Surrogate-model predictions for known or invented materials (not calculations)

Crystal  Space group  Theory  Refractive index n (λ = 589 nm)
BiCu$_2$O$_4$  C2/c, no. 15  ML-r2SCAN+U shifted to the HSE06 gap  3.26
USn4S6O4  P-1  ML-r2SCAN+rVV10 shifted to the HSE06 gap  2.75
RbBi$_2$SbO$_6$  R3, no. 146  ML-r2SCAN shifted to the HSE06 gap + spin-orbit coupling  2.29
GaIrBr6  C2/m  ML-r2SCAN+rVV10 shifted to the HSE06 gap  2.25